Properties predicted by machine learning for known or invented materials (not calculations).

ML-r²SCAN run on amorphous SiO2/HfO2 gate stack with 75% Ta–25% Sm oxide dipole layer (remark: a learned potential made the glass; this method failed a lab check; the HfO2 is largely crystalline) finished: Vth change = -0.194 V
ML-r²SCAN run on (100) ZnHPTeO6 surface (#4) finished: surface energy = 0.40 J/m^2
ML-r²SCAN run on La5Ag4Sn (P4/mmm) finished: ω_p = 3.38 eV
ML-r²SCAN run on platinum digermanide (#12), Pt–Ge antisite pair, charge: 0 finished: formation energy of a close antisite pair = 1.37 eV
ML-r²SCAN run on tellurium trioxide (#173) finished: bulk modulus B_0 = 104 GPa
ML-HSE run on LiMgYAs2 (#186) finished: estimated electronic band gap = 1.18 eV
ML-r2SCAN+rVV10 run on C18H12N2O4 (#2) finished: bulk modulus B_0 = 15.4 GPa
ML-GW (G0W0@r2SCAN) run on Cu2MnSiTe4 (#121) finished: estimated electronic band gap = 1.29 eV
ML-r²SCAN run on GaAs(110) with a Ni2In overlayer finished: interfacial energy σ = 0.38 J/m^2
ML-r2SCAN+rVV10 run on Rh(001) in contact with Ti5Si3(10−10) (remark: this method failed a lab check) finished: work of separation W_sep = 5.65 J/m^2
ML-HSE run on cadmium silicon arsenide (#122), Co_Cd (remark: further charges may be stable) finished: (-1/0) level relative to the valence band maximum = 1.11 eV
ML-r2SCAN+rVV10 run on Cu(111) in contact with MgAl2O4(001) (remark: this method failed a lab check) finished: work of separation W_sep = 0.74 J/m^2
ML-r²SCAN run on Gd2MgBe2Si2O10 (#14) finished: m_e* = 29 m0
ML-r²SCAN run on amorphous W0.45Ni0.34P0.21 (remark: a learned potential made the glass) finished: formation energy relative to the pure elements = -0.03 eV atom⁻¹
ML-r²SCAN run on amorphous Si62Hf32Zr6 oxide (remark: a learned potential made the glass) finished: low-frequency dielectric constant = 7.40
ML-HSE06+SOC run on GaAs–AlP0.4375As0.5625 heterointerface, coherently strained to (001)-oriented AlP (remark: this method failed a lab check) finished: ΔE_v (first layer relative to the second layer) = 0.89 eV
ML-r2SCAN+rVV10 with HSE06 band edges run on Hg4BeSe5 (#82), F_Se (remark: further charges may be stable) finished: (0/+1) level relative to the valence band maximum = 0.58 eV
ML-HSE run on NaAgAs2O6 (P21/c), neutral O vacancy, O-rich finished: formation energy = 1.68 eV
ML-r²SCAN run on BaSm2FeS5 (#140) finished: static ε_r = 24.6
ML-r²SCAN run on (101) ZrPdSn surface (#62) finished: work function Φ = 3.97 eV
ML-r2SCAN+rVV10 run on MgTlCl3 (#62) (remark: without LO-TO splitting) finished: highest Γ-point phonon frequency = 324 cm⁻¹
ML-r2SCAN with HSE06's shift run on amorphous zirconium lutetium yttrium aluminum oxynitride (Zr0.6Lu0.2Y0.15Al0.05O1.377N0.282) (remark: a learned potential made the glass; this method failed a lab check) finished: estimated Tauc-plot optical bandgap = 3.80 eV
ML-r2SCAN+rVV10 run on SiAsSe (#5) (remark: without LO-TO splitting) finished: highest Γ-point phonon frequency = 480 cm⁻¹
ML-r2SCAN+rVV10 run on (10-11) Li2SnTeSe2 surface (#166), from the bulk band edges finished: ionization potential (IP) = 5.31 eV